Estimated by a model fitted to DFT

We ran estimated HSE06 on the Cr interstitial paired with the Cu_i defect at nearest-neighbour distance in wurtzite GaN (remark: shallow levels aren't counted) and found that its transition level above valence band (+2/+1) is 2.11 eV.

When an empty C lattice site next to interstitial F in 4H-SiC is calculated with ML-predicted HSE06 (remark: shallow levels aren't counted), the +2/+1 charge-state transition energy above the VBM is 0.5 eV.